Surrogate-model predictions

CaTi₂O₄(010)/SrCO₃(001) interface by ML-predicted r2SCAN+rVV10 (remark: this method failed a lab check: work of separation) → work of separation 1.3 J/m²
YPt₂(100)/Co₂MnSi(110) interface by ML-predicted r2SCAN+rVV10 → work of separation 3.2 J/m²
MnPd(001)/CaAg(010) interface by ML-predicted r2SCAN+rVV10 → work of separation 2 J/m²
Pd₂Si(0001)/CaO₂H₂(0001) interface by ML-predicted r2SCAN+rVV10 (remark: this method failed a lab check: work of separation) → work of separation 0.6 J/m²
Ti₃SiC₂(0001)/MoP(101̄0) interface by ML-predicted r2SCAN+rVV10 → work of separation 4.6 J/m²
Cmcm HfGe2(010) on Pm-3m LaSn3(100) by ML-predicted r2SCAN+rVV10 → work of separation 1.9 J/m²
Cr₂AlC(0001)/Ta₅Si₃(101) interface by ML-predicted r2SCAN+rVV10 → work of separation 5.2 J/m²
Pm-3n W(110) on Pnma Pt2Ge3(201) by ML-predicted r2SCAN+rVV10 → work of separation 4.2 J/m²
TmIn₃(110)/Ti₃SiC₂(101̄2) interface by ML-predicted r2SCAN+rVV10 → work of separation 2.4 J/m²
cubic CdS(110)/ThS₂(100) interface by ML-predicted r2SCAN+rVV10 → work of separation 0.4 J/m²
SrPd₅(101̄0)/Pd₂Ge(101̄0) interface by ML-predicted r2SCAN+rVV10 → work of separation 3.3 J/m²
HfH₂(112)/Ti₂InN(0001) interface by ML-predicted r2SCAN+rVV10 → work of separation 2.8 J/m²
ScPdSb(110)/TiO₂(110) (P4₂/mnm) interface by ML-predicted r2SCAN+rVV10 → work of separation 1.7 J/m²
P63/mmc Tc(10-10) on Fd-3m ZrMo2(110) by ML-predicted r2SCAN+rVV10 → work of separation 4.9 J/m²
β-Co(111)/AgCuS(110) interface by ML-predicted r2SCAN+rVV10 (remark: this method failed a lab check: work of separation) → work of separation 2 J/m²
Nb₄AlC₃(0001)/Al(100) interface by ML-predicted r2SCAN+rVV10 → work of separation 4 J/m²